Machine-learning estimates for known or invented materials:

trigonal Al₄Ga₂Ir₃ (P3̄m1, trigonal) by ML-DFT (r2SCAN) → E_form -0.73 eV atom⁻¹
AlₓGa₁₋ₓAs (x = 0.5)/AlₓGa₁₋ₓAs (x = 0.125) heterostructure on Al₀.₉₃₇₅Ga₀.₀₆₂₅As(001) by ML-HSE06 with spin–orbit coupling (remark: this method failed a lab check) → electron barrier from Al₀.₅Ga₀.₅As into Al₀.₁₂₅Ga₀.₈₇₅As -0.30 eV